All values below are estimates from a machine-learned model of what the named method would give, not calculations or measurements. Some random noise has been added.

Within the estimated HSE06 approximation, the binding energy (neutral pair relative to its separate neutral parts, positive if bound) for the Sc interstitial paired with the Bi_Ge substitutional defect at nearest-neighbour distance in rutile GeO2 takes the value 0.4 eV.
What does estimated r2SCAN give for the work of adhesion (energy per area to part the interface into relaxed surfaces, leaving the impurity where the energy is lower) of K(110) on TiN(110) (rock salt structure) with a sheet density of 5.3e14 C atoms per cm² trapped beneath the film (remark: not checked against measurements)? about 1.00 J/m².
Checked the estimated r2SCAN+rVV10 relaxed separation work for the Rh(111)/SiO2(101) (α-cristobalite structure) stack with F impurities at 3.7e14 cm⁻² between the layers (remark: this method failed a lab check: a work of adhesion's change between two substrates) and got 1.0 J/m².
Question: For the W(110)/WSi2(101) (molybdenum disilicide structure) junction incorporating 9.3 F atoms per square nanometre (remark: this method has passed no lab check, and failed one on pairs that react), what is the relaxed adhesion energy (work per area to split the interface, minimized over which surface keeps the impurity) in estimated r2SCAN+rVV10? Answer: 0.8 J/m2.
Entry for interstitial Al and a single W interstitial in adjacent positions in the orthorhombic Si2N2O lattice: estimated HSE06 binding energy (separated minus paired, all defects neutral) = about 2.30 eV.
[estimated r2SCAN] The relaxed film-substrate work of separation for Ni(111)/VN(110) (rock salt structure) with an amount of O equivalent to 0.17 ML between film and substrate (remark: not checked against measurements) is 2.12 J/m².
Density functional theory with estimated HSE06 puts the pairing energy (isolated neutral defects minus neutral pair, positive if bound) for a vacancy left by a missing Si atom next to the Mg_Si substitutional defect in zircon, ZrSiO4 at 3.2 eV.
For Ir(111) on rutile-type TiO2(101) with Mn at 12.0 atoms per nm² where the two meet (remark: this method failed a lab check: a work of adhesion's change between two substrates), the work of separation (relaxed, with the impurity staying on whichever surface gives the lower energy) at the estimated r2SCAN+rVV10 level of theory is 2.5 J/m².
With estimated r2SCAN, the interfacial segregation energy for substitutional Bi on the Si site at an interface site in the AuCu/Si(001) stack (remark: an idealized interface) is about -1.00 eV.
If estimated HSE06 is used for Cl on the O sublattice next to substitutional Si on the O site in Ga2O3, the resulting pair stabilization energy (energy saved by combining two neutral defects into a neutral complex) is 0.1 eV.
For reference, the estimated r2SCAN interfacial segregation energy (energy at the preferred interface site, taking the semiconductor interior as zero) for the Li_i defect at the Ge(001) face beneath a layer of La5Si3 (relaxed from COD 1531377) (remark: an idealized interface) is -1.01 eV.
The value we adopt for the estimated r2SCAN+rVV10 separation energy per unit area (after relaxation, impurity kept on the side that minimizes the energy) of a layer of Co(0001) on a substrate of rock salt-type BaO(001) with H impurities at 3.9e14 cm⁻² sandwiched between them (remark: this method failed a lab check: a work of adhesion's change between two substrates) is about 1.1 J/m².
Checked the estimated HSE06 binding energy (drop in energy from two distant neutral defects to one neutral pair) for SiC (F-43m) containing a vacant C site and the Br-on-C substitution as nearest neighbours and got about 3.20 eV.
For a vacant site bordered by two Te in substitutional positions in Si (Fd-3m) with H at an interstitial site attached (remark: all defects neutral), the binding energy of the added interstitial at the estimated HSE06 level of theory is about 2.6 eV.
